| Compound | Symmetry | Method | Remark | Result |
|---|---|---|---|---|
| Au4CaIn6 | P-6m2, #187 | ML-r2SCAN | - | predicted band gap 0.0 eV |
| Ba7MoO12Zr | R-3c, #167 | ML-r2SCAN | without LO-TO splitting | highest phonon wavenumber at q = 0 (without LO–TO splitting) 698 cm^-1 |
| (013)-oriented Ni2Si2YZr surface | P21/m, #11 | ML-r2SCAN | - | surface energy γ 1.8 J/m2 |
| (11-20)-oriented Bi2Cs2Li5 surface | P-3m1, #164 | ML-r2SCAN+rVV10 | - | surface energy γ 0.3 J/m2 |
| Ba2HgO6Te | C2/m, #12 | ML-r2SCAN | - | conduction-band effective mass 0.4 m_e |
| (101)-oriented Al3Ga2OsSn surface | Immm, #71 | ML-r2SCAN | - | surface energy γ 1.0 J/m2 |
| orthorhombic NdRhO3(001)/TiO2(100) [P42/mnm] heterojunction | - | ML-r2SCAN+rVV10 with HSE06 band edges | 4f levels left out | barrier height for holes going from NdRhO3 to TiO2 0.9 eV |
| C8H11ClCuN2O3S | P-1 | ML-HSE06 | - | predicted band gap 3.3 eV |